# Values estimated by a neural network for real and hypothetical materials (not first-principles results)

We ran ML-DFT-r2SCAN on a neutral Hf vacancy in Hf3N4 (C2/c) (Hf-rich) and found that its formation energy is 10.03 eV.
When a neutral B vacancy in Sn2FeB2 (P4/mbm) (B-rich) is calculated with ML-DFT-r2SCAN, the formation energy is 0.16 eV.
We ran ML-DFT-r2SCAN on a neutral nickel-site vacancy in CaNiSi$_2$ (Cmcm) (Ni-rich chemical potentials) and found that its formation energy is 1.86 eV.
When a neutral antimony-site vacancy in Na$_2$Ir$_{12}$Sb$_7$ (P$\bar{6}$) (Sb-rich chemical potentials) is calculated with ML-DFT-r2SCAN, the formation energy is 2.37 eV.
When a neutral actinium-site vacancy in AcGe$_2$ (P6/mmm) (Ac-rich chemical potentials) is calculated with ML-DFT-r2SCAN, the formation energy is 3.63 eV.
When a neutral Sb vacancy in InAlSb2 (P-4m2) (Sb-rich) is calculated with ML-r²SCAN+rVV10, the formation energy is 3.23 eV.
We ran ML-DFT-r2SCAN on a neutral Au vacancy in MgAg3Au (Cmcm) (Au-rich) and found that its formation energy is 1.14 eV.
When a neutral Se vacancy in Dy6MgSe4 (Cmcm) (Se-rich) is calculated with ML-r²SCAN+rVV10, the formation energy is 4.57 eV.
When a neutral germanium-site vacancy in B$_2$Ge$_2$C (P6$_3$/mmc) (Ge-rich chemical potentials) is calculated with ML-DFT-PBEsol, the formation energy is 2.35 eV.
When a neutral selenium-site vacancy in CdY$_2$Se$_4$ (Fd$\bar{3}$m) (Se-rich chemical potentials) is calculated with ML-r²SCAN+rVV10, the formation energy is 3.47 eV.
We ran ML-r²SCAN+rVV10 on a neutral bismuth-site vacancy in BiRhTe (P2$_1$3) (Bi-rich chemical potentials) and found that its formation energy is 3.04 eV.
We ran ML-DFT-r2SCAN on a neutral Ba vacancy in BaMgO2 (Pnma) (Ba-rich) and found that its formation energy is 8.18 eV.